Machine-learning estimates, not calculations

At the ML-estimated HSE06 level, the Sr_Hf–Sn_Hf complex in ferroelectric orthorhombic HfO2 (remark: shallow levels aren't counted) shows an E(−2/−4) - E_VBM of 4.93 eV.